formula & space group & system & theory & impurity solution energy relative to its pure element [eV] \\
\hline
Ti & P6_3/mmc & dilute Se solute & ML-r2SCAN & -1.10 \\